Machine-learning estimates, not calculations

Task: estimate the surrogate r2SCAN+rVV10 result for a film of Sr(001) on CuAl2-structured Ta2Si(112) (remark: this method has passed no lab check, and failed one on pairs that react).
Answer: ideal work of separation 1.84 J/m2

Q: What does surrogate r2SCAN+rVV10 give for a cubic LaPd3(100)/rhombohedral KDyS2(0001) stack (remark: this method failed a lab check: work of separation)?
A: The ideal work of separation is 0.47 J/m2.

Task: estimate the surrogate r2SCAN+rVV10 result for Pm-3m ZrIr3(111) on R-3m PdCoO2(0001).
Answer: ideal work of separation 5.43 J/m2

Q: What does surrogate r2SCAN+rVV10 give for a CuAu-type NbIr(100)/cubic TiIr3(111) stack?
A: The ideal work of separation is 5.12 J/m2.

Task: estimate the surrogate r2SCAN+rVV10 result for an orthorhombic PdGe(111)/rhombohedral NiS(02-21) stack.
Answer: ideal work of separation 1.66 J/m2

Q: What does surrogate r2SCAN+rVV10 give for a body-centered cubic Li(100)/hexagonal Co(0001) stack?
A: The ideal work of separation is 2.22 J/m2.

Task: estimate the surrogate r2SCAN+rVV10 result for a monoclinic TaON(111)/tetragonal Sr2TiO4(001) stack.
Answer: ideal work of separation 0.77 J/m2

Task: estimate the surrogate r2SCAN+rVV10 result for I41/amd Mo2N(100) on P4/nmm PrOCl(001) (remark: this method failed a lab check: work of separation).
Answer: ideal work of separation 0.69 J/m2

Q: What does surrogate r2SCAN+rVV10 give for a 3C-Ag(100)/full-Heusler Co2MnAl(100) stack?
A: The ideal work of separation is 3.21 J/m2.

Task: estimate the surrogate r2SCAN+rVV10 result for a hexagonal Hf(0001)/rhombohedral AgInO2(01-12) stack (remark: this method failed a lab check: work of separation).
Answer: ideal work of separation 4.34 J/m2

Task: estimate the surrogate r2SCAN+rVV10 result for an orthorhombic InBr(010)/TiO2(100) (P4_2/mnm) stack.
Answer: ideal work of separation 0.33 J/m2

Task: estimate the surrogate r2SCAN+rVV10 result for a face-centered cubic Pt(110)/tetragonal Pr2O2Te(103) stack (remark: this method failed a lab check: work of separation).
Answer: ideal work of separation 2.14 J/m2

Q: What does surrogate r2SCAN+rVV10 give for a 3C-Ag(111)/cubic RuAl(110) stack?
A: The ideal work of separation is 2.71 J/m2.

Task: estimate the surrogate r2SCAN+rVV10 result for a cubic NiAl(111)/zircon TbVO4(100) stack (remark: this method failed a lab check: work of separation).
Answer: ideal work of separation 1.71 J/m2

Q: What does surrogate r2SCAN+rVV10 give for a cubic ZnTe(100)/cubic ScPtSb(110) stack?
A: The ideal work of separation is 0.85 J/m2.

Q: What does surrogate r2SCAN+rVV10 give for a cubic LiZn(100)/cubic TiRu(100) stack?
A: The ideal work of separation is 3.82 J/m2.

Task: estimate the surrogate r2SCAN+rVV10 result for Fddd RuAl2(101) on Pnma PbBr2(001).
Answer: ideal work of separation 0.74 J/m2

Task: estimate the surrogate r2SCAN+rVV10 result for Be(0001) on NaF(110) (rock salt structure) (remark: this method failed a lab check: a work of adhesion's change between two substrates).
Answer: ideal work of separation 0.54 J/m2

Task: estimate the surrogate r2SCAN+rVV10 result for a β-Li3Sb(100)/cubic MgS(100) stack.
Answer: ideal work of separation 0.59 J/m2

Task: estimate the surrogate r2SCAN+rVV10 result for a trigonal ZrSe2(0001)/tetragonal Cu2S(102) stack.
Answer: ideal work of separation 0.58 J/m2

Task: estimate the surrogate r2SCAN+rVV10 result for a tetragonal FePt(101)/orthorhombic Te2SO7(110) stack (remark: this method failed a lab check: work of separation).
Answer: ideal work of separation 0.96 J/m2

Q: What does surrogate r2SCAN+rVV10 give for P6/mmm HfB2(0001) on Fm-3m RbF(100) (remark: this method failed a lab check: work of separation)?
A: The ideal work of separation is 0.7 J/m2.

Q: What does surrogate r2SCAN+rVV10 give for a tetragonal MnIr(110)/orthorhombic Pt3Ge2(100) stack?
A: The ideal work of separation is 3.95 J/m2.

Q: What does surrogate r2SCAN+rVV10 give for P63/mmc Re(0001) on Imm2 SrSi6N8(010) (remark: this method failed a lab check: work of separation)?
A: The ideal work of separation is 2.89 J/m2.